SrRhSn3 (space group No. 107)
functional: ML-r²SCAN
CIELAB lightness L*: 77.1

LaPd2In5 (space group Immm)
functional: ML-r²SCAN
CIELAB lightness L*: 83.3

CaNiSnBi (space group No. 63)
functional: ML-r²SCAN+rVV10
CIELAB lightness L*: 77.1

ErRh3Fe2 (space group Imma)
functional: ML-r²SCAN
CIELAB lightness L*: 81.8

Mg3Cu4Ga4 (space group No. 12)
functional: ML-r²SCAN
CIELAB lightness L*: 85.5

Hf2Ni2B2CN (space group P1)
functional: ML-r²SCAN
CIELAB lightness L*: 72.9

RuPtGa2 (space group P4/mmm)
functional: ML-r²SCAN
CIELAB lightness L*: 75.1

Ba4Pd3Ga (space group C2/c)
functional: ML-r²SCAN
CIELAB lightness L*: 72.9

HfMo2IrAu2Al3 (space group No. 38)
functional: ML-r²SCAN
CIELAB lightness L*: 76.8

CaCu4Zn6 (space group No. 187)
functional: ML-r²SCAN
CIELAB lightness L*: 92.8

Fe2Cu3SnRhSe11 (space group No. 65)
functional: ML-r²SCAN
CIELAB lightness L*: 71.9

Sc2MgRh4Ga (space group No. 166)
functional: ML-r²SCAN
CIELAB lightness L*: 74.9